# Values estimated by a neural network for known or invented materials (not first-principles results)

[ML-r²SCAN] diamond(110)–LaSi interface: interface energy = 3.64 J/m²
[ML-HSE06] MnI₂O₆ [C2/c, #15]: predicted band gap = 3.40 eV
[ML-r2SCAN+rVV10] GeBi₄Po₇ (101̄4) surface [P3̄m1, #164]: surface energy = 0.40 J/m2
[ML-r2SCAN+rVV10 with HSE06 band edges] L12 VRh₃(100) contact on hexagonal AlN(101̄0) (remark: this method failed a lab check): electron barrier = 2.93 eV
[ML-RPBE] SrFe2O4 [P21], (130) surface: adsorption energy of C by RPBE = 3.61 eV
[ML-r²SCAN] TiSr₂O₄ [P2/m, #10]: bulk modulus = 109 GPa
[ML-r²SCAN] O-terminated diamond(111)–YCu₂ interface: interface energy = -4.93 J/m²
[ML-PBEsol] Sn₂In₂O₅ [P3̄m1, #164]: resistivity at 300 K = 30.5 μΩ cm
[ML-r2SCAN+rVV10 with HSE06 band edges] AgKZnSiO4 [I-4], F on O's site (remark: further charges may be stable): transition level above valence band (0/-1) = 2.89 eV
[ML-r²SCAN] Zn₃SrTeS₃ [I4̄2m, #121]: formation energy = -1.12 eV/atom
[ML-r²SCAN] Ca₂BaSi₃Se₉ [P1̄, #2]: bulk modulus = 29.5 GPa
[ML-r2SCAN+rVV10 with HSE06 band edges] B3 MgTe, Al_Mg (remark: further charges may be stable): transition level above valence band (+1/0) = 2.86 eV
[ML-r²SCAN] InZn₃N₃ (101̄1) surface [P6₃/mmc, #194]: work function = 4.60 eV
[ML-RPBE] Np₃GaO₈ (114) surface [Immm, #71]: adsorption energy of Cl by RPBE = -0.41 eV
[ML-r2SCAN+rVV10] SnAl₄Zr₃La₄Sr₄O₂₄ [P6₃/mmc, #194]: bulk modulus = 156 GPa
[ML-r²SCAN] Al₂₂.₁Hf₁₂.₇Y₂.₆O₆₂.₅ glass (remark: a learned potential made the glass): static dielectric constant = 12.9
[ML-r2SCAN+rVV10] Pb₅BaS₆ [C2/m, #12]: shear modulus = 28.0 GPa
[ML-r²SCAN] CdS(0001̄)–ZrC interface: interface energy = -0.67 J/m²
[ML-r²SCAN] Ba₃Ge₂S₂ [P2/c, #13]: electronic permittivity by r2SCAN = 7.29
[ML-r²SCAN] InPd₂Te [P6̄m2, #187]: plasma frequency = 5.11 eV
[ML-r2SCAN with hybrid band edges] Ca₀.₇Si₀.₃O₀.₉₅N₀.₂₄/GaN (remark: a learned potential made the glass; this method failed a lab check): electron barrier = 1.55 eV
[ML-r2SCAN+rVV10] lanthanum-nitrogen-hydrogen glass (46 at.% La, 40 at.% N and 14 at.% H, 2.178 g/cc) (remark: a learned potential made the glass): formation energy = -1.42 eV/atom
[ML-r²SCAN] Sc₂B₄Se₁₃ [P2₁/c, #14]: shear modulus = 11.9 GPa
[ML-r²SCAN] Ti₃AsSc₄ [R3̄c, #167]: resistivity at 300 K = 153 μΩ cm
[ML-r2SCAN+rVV10 with HSE06 band edges] AgMg(110) coating on antifluorite-type Na₂O(111): electron barrier = 2.33 eV
[ML-r2SCAN+rVV10] bilayer of Ta₂Pd₃Te₅ (remark: this method failed a lab check): work of separation = 0.355 J/m²
[ML-r²SCAN] CsKZnSn [P21/m]: electron effective mass = 0.77 m_e
[ML-r²SCAN] Cd2Al2Te5 [P-3m1]: electron effective mass = 0.215 m_e
[ML-HSE06] ordered Cs₂ZnSi₀.₅Ge₀.₅ [P4₂/n, #86]: electronic permittivity = 7.59
[ML-r²SCAN] SnTaHf₂N [Cmcm, #63]: bulk modulus = 168 GPa
[ML-r²SCAN] thallium in gold at 400 K: free energy of segregation to grain boundaries = -0.42 eV
[ML-r2SCAN+rVV10 with HSE06 band edges] BeZnS₂ [Pmn2₁, #31], Zn_S, defect formation energy minimized over growth conditions (remark: further charges may be stable): formation energy with Fermi level in mid gap = 3.16 eV